Properties predicted by machine learning (not first-principles results).

| Formula | Space group | Case | Method | Lattice thermal conductivity κ$_{pure}$ of isotopically pure material [W/m·K] |
|---|---|---|---|---|
| YCrO3 | R-3c | at 300 K | ML-r2SCAN+U | 2.97 |